Within ML-HSE06, N substituting for S (N$_{S}$) in YPSe$_{3}$S (P$\bar{1}$) (remark: further charges may be stable) is found to have an ε(0/-1) − E$_{v}$ of 0.80 eV.

Within an ML model of a dielectric-dependent hybrid + SOC, the Ca$_{x}$Pb$_{1-x}$HfO$_{3}$ (x = 0.5)/SrZr$_{x}$Hf$_{1-x}$O$_{3}$ (x = 0.75) interface on BaZr$_{0.25}$Ti$_{0.75}$O$_{3}$(001) (remark: this method failed a lab check) is found to have a hole barrier from Ca$_{0.5}$Pb$_{0.5}$HfO$_{3}$ into SrZr$_{0.75}$Hf$_{0.25}$O$_{3}$ of 1.50 eV.

PdY$_{6}$As (P$\bar{3}$1c) was studied in ML-r2SCAN, where its predicted E$_{g}$ equals 0.00 eV.

Within ML-r²SCAN with HSE06's shift, amorphous HfZrLuO$_{x}$ (Hf:Zr:Lu = 84:9:7) (remark: a learned potential made the glass; this method failed a lab check) is found to have a predicted optical band gap E$_{g}$ from the Tauc plot of 5.40 eV.

A Pr-on-K antisite defect (Pr$_{K}$) in CdMgPrKS$_{4}$ (P3m1) was studied in ML-r²SCAN with HSE06 band edges (remark: further charges may be stable; 4f levels left out), where its ε(+1/0) − E$_{v}$ equals 2.82 eV.

Within ML-HSE06, WKRbS$_{4}$ (P2$_{1}$/m) is found to have a predicted E$_{g}$ of 2.81 eV.

Within ML-r2SCAN, ZnRb$_{3}$B$_{5}$O$_{10}$ (P2$_{1}$/c) is found to have an average electron effective mass of 0.57 mₑ.

the AlGaAs$_{2}$(001)–WIr interface was studied in ML-r²SCAN with HSE06 band edges (remark: this method failed a lab check), where its electron injection barrier equals 0.93 eV.